# Predictions of a model fitted to DFT for known or invented materials (not first-principles results)

Formula & Theory & Remark & Elastic modulus [GPa] \\
\hline
ZrO$_2$-SiO$_2$-BaO glass (24 mol% SiO$_2$ and 17 mol% BaO, balance ZrO$_2$) & ML-r2SCAN+rVV10 & a learned potential made the glass & 91 \\